Q: What does ML-DFT-r2SCAN give for neutral V_Sr in Sr₃Ca₂ [R-3m] (Sr-rich)?
A: The E_form is 0.94 eV.